These calculated values have been blurred a little, so none is exact

formula & space group & system & functional & remark & result \\
\hline
wurtzite GaN & - & nearest-neighbor pair of C in place of one N atom and C in place of one N atom & approximate HSE06 & C_N–C_N(+4) may not be converged; the host may rearrange around C_N–C_N(+4) & location of ε(+4/+2) above the valence band edge 0.34 eV \\
monoclinic HfO2 & - & Si on Hf's site next to Y on Hf's site & approximate HSE06 & the host may rearrange around Si_Hf–Y_Hf(+1) & +2/+1 ionization level above the VBM 0 eV \\
4H-SiC & - & Cl on C's site next to a vacancy of Si & approximate HSE06 & - & E(+2/+1) − E_VBM 1.36 eV \\
HfZrO4 & Pc & La occupying one Hf site next to Ta at a site normally held by Hf, an ordered alloy & approximate HSE06 & some electrons of La_Hf–Ta_Hf(-3) may be the host's own; some electrons of La_Hf–Ta_Hf(-4) may be the host's own & position of the -3/-4 level above the VBM 5.6 eV \\
monoclinic ZrO2 & - & complex of Sc on the Zr sublattice and an extra H atom between lattice sites at nearest-neighbour separation & approximate HSE06 & - & location of ε(+1/0) above the valence band edge 0 eV \\
wurtzite AlN & - & C on the N sublattice paired with C on the N sublattice at nearest-neighbour distance & approximate HSE06 & C_N–C_N(+3) may not be converged & ε(+3/+2) − E_V 1.3 eV \\
bulk 2H-MoS2 & - & O on S's site next to Re on Mo's site & approximate HSE06 & at or just beyond a band edge in HSE06 & 0/-1 level, VBM-referenced 1.06 eV \\
α-Al2O3 & - & Y on Al's site next to a vacancy of O & approximate HSE06 & a lower state of Y_Al–v_O(+3) may be missing & transition level above valence band (+3/+2) 0.27 eV \\
Cu2O & Pn-3m & Cl_O-Zn_Cu pair & approximate HSE06 & the host may rearrange around Cl_O–Zn_Cu(-1) & 0/-1 level, VBM-referenced 1.64 eV \\